Estimates, from a fitted model

# ML-estimated atomic volume [Å³ per atom]
Ba0.3Sr0.7BrF | 22.8
CaZn2P2O8 | 13.07
YbSeSNO6 | 14.49
Sr2HoNbN4 (Pmn21) | 17.04
LaH5Se2O8 | 11.93
Sm7Co4Rh4 | 20.7
Ba2HoInTe5 | 35.5
YZnSeO | 17.97
Hg2Zn2Cl6O | 24.2
CsAuBr2.4I0.6 | 36.0
Co2Ni2Ta2S9 | 17.52
DyFGe4H6O6 | 12.79
SiAsSe | 24.4
Rb2H2PtTe4N4O | 22.0
KPbSO4F | 15.00
Ba2(FeO3)Br | 19.30